C28H26N2O4Ti [C2], point defect Cl_O | ML-r²SCAN+rVV10 with HSE06 band edges (remark: further charges may be stable) | transition level ε(-1/0) measured from the VBM: 3.85 eV
CaY4Si5O17 [P1], Al on Si's site | ML-r²SCAN with HSE06 band edges (remark: further charges may be stable) | transition level ε(-1/0) measured from the VBM: 1.32 eV